Predictions of a model fitted to DFT for known or invented materials (not first-principles results)

ML-PBEsol run on Nb3VFeCoN6 in P63/mcm finished: K_0 = 305 GPa
ML-r²SCAN run on CuS/GaP(100) Schottky contact finished: interfacial energy γ = 0.43 J/m^2